None of the values below was calculated or measured; each is a machine-learned estimate of what the named method would yield. Some random noise has been added.

Result for the Ce(111)/ZrC(001) (rock salt structure) boundary decorated with 1.4e15 N atoms per square centimetre (remark: not checked against measurements), ML-r2SCAN level, impurity-modified work of separation: 1.0 J/m².
With ML-HSE06, the complex binding energy (sum of the two neutral formation energies minus that of the neutral pair) for a single F atom replacing O directly beside Pd substituting for Al in θ-Al2O3 is about 2.0 eV.
The entry for P occupying one Se site adjacent to Cu at a site normally held by W in bulk 2H-WSe2 (remark: all defects neutral) records the ML-HSE06 binding energy as 0.2 eV.
We report the ML-r2SCAN relaxed interfacial work of separation for the Mo(110)/Mo-ended SrMoO3(001) (cubic perovskite structure) stack with a sheet density of 4.8e14 O atoms per cm² between the layers (remark: not checked against measurements) as 1.5 J/m².
This section concerns the P-on-Si substitution at the interface that Si(001) forms with ScNi2Ga (remark: an idealized interface), whose dopant segregation energy (best interface site relative to the semiconductor interior, negative if the interface is preferred) in ML-r2SCAN is -0.72 eV.
